Machine-learning estimates, not calculations

formula	symmetry	case	functional	result
α-Al2O3	R-3c	Na on Al's site next to Y on Al's site	ML-DFT-HSE06	association energy (positive = bound) for p-type limit, E_F = E_v 0.14 eV
4H-SiC	P63mc	W on Si's site next to interstitial O	ML-predicted DFT-HSE06	association energy (positive = bound) for neutral defects 1.25 eV
HfO2 (hafnium dioxide)	Pca21	complex of a K interstitial and Hf-site La	ML-estimated DFT-HSE06	association energy (positive = bound) for neutral defects 5.37 eV
wurtzite GaN	P63mc	interstitial Fe next to interstitial H	surrogate DFT-HSE06	association energy (positive = bound) for p-type limit, E_F = E_v -0.8 eV